AgSrB2O6(O2) (space group P1, #1) by ML-r2SCAN+U => hole eff. mass 6.2 m₀
Mg5VO6 (space group P4122, #91) by ML-r²SCAN => hole eff. mass 16.6 m₀